Properties predicted by machine learning for known or invented materials (not first-principles results):

| Crystal | Space group | Method | Result |
|---|---|---|---|
| B2C10EuFe3Mg | P6422, #181 | ML-r²SCAN+rVV10, from the Fermi surface | directionally averaged Drude plasma energy 1.18 eV |
| Sc5Bi4 | C2/m | ML-r2SCAN | plasma frequency ω_p 1.68 eV |
| Ba2Ga4GeSi3 | P-4m2, #115 | ML-r2SCAN | plasma frequency ω_p 5.05 eV |
| As3Be6Pb3Rh14 | Cmcm, #63 | ML-r2SCAN | plasma frequency ω_p 2.82 eV |